# Learned estimates of DFT results for possibly hypothetical materials

amorphous Hf78La22 oxynitride with 18% N; ML-r²SCAN+rVV10 (remark: a learned potential made the glass); Young modulus: 130 GPa